Properties predicted by machine learning for materials that may not exist

1. Re (101̄0)–WSe₂ monolayer interface: ML-r2SCAN+rVV10 with HSE06 band edges (remark: this method failed a lab check) n-type Schottky barrier height 0.75 eV